Approximate values from a learned model:

Calculations on Ac1 S6 Sb3 (No. 5) with ML-r2SCAN+rVV10 yield a hole mass of 1.0 m_e.